Compound, Symmetry, Functional, Predicted minimum direct band gap [eV]
Ga6 Te8 Th1, "P6_3/mmc, No. 194", ML-r²SCAN+rVV10, 0.81